A fitted model's guesses for real and hypothetical materials.

ML-DFT (r2SCAN) gives Hf12Zr18Al10Pd3Au2 (Cm) an interband part of Im ε(ω) at a photon energy of 0.5 eV of 79.
ML-r²SCAN+rVV10 gives HgBi₂ (I4/mmm, no. 139) an opaque-surface solar absorptance α_sol of 21.9 %.
ML-PBEsol+U gives Mn₂VO₄ (I4₁/amd, no. 141) an integrated molar absorption coefficient of the strongest IR band of 2089 km/mol.
ML-DFT (r2SCAN) gives CuPtCl₆ (P-1, no. 2) (at 300 K) a tunnelling contribution as a percentage of thermal conductivity of 6.5.